{"compound": "SnIn₂O₅", "space_group": "Pnma, #62", "method": "ML-r²SCAN+U", "predicted energy band gap [eV]": 1.65}
{"compound": "Fe₂W₂O₉", "space_group": "Cmmm, #65", "method": "ML-DFT-r2SCAN", "predicted energy band gap [eV]": 1.09}
{"compound": "La₃GeS", "space_group": "Pmc2₁, #26", "method": "ML-DFT-r2SCAN", "predicted energy band gap [eV]": 0.00}
{"compound": "Sn₃TeSeS₂", "space_group": "C2/m, #12", "method": "ML-optB86b-vdW", "predicted energy band gap [eV]": 0.00}
{"compound": "Au₅Bi₂", "space_group": "R3̄m, #166", "method": "ML-rev-vdW-DF2", "predicted energy band gap [eV]": 0.00}
{"compound": "La₉Sb₅O₅", "space_group": "P4/n, #85", "method": "ML-DFT-r2SCAN", "predicted energy band gap [eV]": 0.00}
{"compound": "Y₂₀Cu₉Ru₂Au₄", "space_group": "P4/nmm, #129", "method": "ML-DFT-r2SCAN", "predicted energy band gap [eV]": 0.00}
{"compound": "tricalcium diantimonide", "space_group": "Pnma, #62", "method": "ML-r²SCAN+rVV10", "predicted energy band gap [eV]": 0.99}
{"compound": "CsNa₂SbS₄", "space_group": "R3, #146", "method": "ML-r²SCAN+rVV10", "predicted energy band gap [eV]": 2.62}
{"compound": "TaNbSn₁₄", "space_group": "P4/mmm, #123", "method": "ML-DFT-r2SCAN", "predicted energy band gap [eV]": 0.00}
{"compound": "CaHf₂Mg₂TiS₉", "space_group": "C2/m, #12", "method": "ML-r²SCAN+rVV10", "predicted energy band gap [eV]": 1.10}
{"compound": "PdAgZnSn", "space_group": "F4̄3m, #216", "method": "ML-DFT-r2SCAN", "predicted energy band gap [eV]": 0.00}
{"compound": "Ni₆F", "space_group": "Cmcm, #63", "method": "ML-DFT-r2SCAN", "predicted energy band gap [eV]": 0.00}
{"compound": "Rb₃LaSc₂Se₆", "space_group": "C2/m, #12", "method": "ML-r²SCAN+rVV10", "predicted energy band gap [eV]": 2.02}
{"compound": "La₃Sc₂AlO₉", "space_group": "P2/m, #10", "method": "ML-DFT-r2SCAN", "predicted energy band gap [eV]": 4.23}
{"compound": "Ca₂SmCd₂Ge₂O₈(AsO₄)", "space_group": "Ibca, #73", "method": "ML-DFT-r2SCAN", "remark": "4f levels left out", "predicted energy band gap [eV]": 2.80}